Output of a DFT surrogate for known or invented materials (not calculations).

ML-r²SCAN+rVV10 with HSE06 band edges gives a LiI(100) [Fm3̄m]/MgTe₂(100) [Pa3̄] junction a ΔEv (LiI relative to MgTe₂) of -1.1 eV.

ML-r²SCAN+rVV10 with HSE06 band edges gives a HfSe₂(0001) [P3̄m1]/GeTe(100) [Fm3̄m] junction a ΔEv (HfSe₂ relative to GeTe) of -1.1 eV.